Estimates, from a fitted model

Table. ML-estimated ΔH_f [eV/at.].
CSeCl2, 0.01
AlRe, -0.34
FeSb, -0.08
Sr3N2, -0.70
TlAu3, -0.02
YCu0.0752H1.8048, -0.71
Hg3B2S6, -0.31
Ag7Ge3BiTe11, -0.13
HfFe, -0.29
Ba(GaH4)2, -0.19
TbHf, -0.08
Ce2SeF4, -3.92
Ba2CoGe2Mg6O13, -2.70
Sc0.85Te0.15Sb, -0.97
MoPt3, -0.22
RuIr, -0.04
Zn3Ir2, -0.25
AlMo2RhO7, -2.07
Na3GdDy3Br6Cl9, -2.30
BaNi2, -0.06
NiSe5, -0.15
ScGaO3, -3.11
Cr2SC, -0.45
CeMn2Ga4, -0.40